Machine-learning estimates, not calculations

Crystal  Symmetry  Case  Method  Result
α-gallium mononitride  -  W-W pair (W(Ga)–W(Ga))  ML-predicted HSE06  binding energy (positive if they attract) (W_Ga(+1) + W_Ga(+1) → W_Ga–W_Ga(+2)) 0.09 eV
monoclinic HfO2  P21/c  interstitial Cr next to interstitial N  ML-predicted HSE06  binding energy (positive if they attract) (Cr_i(+1) + N_i(-1) → Cr_i–N_i(0)) 1.31 eV
4H-carborundum  -  Si-vacancy pair (Si(C)–v(Si))  ML-predicted HSE06  binding energy (positive if they attract) (Si_C(+1) + v_Si(0) + 2 h⁺ → Si_C–v_Si(+3)) 3.55 eV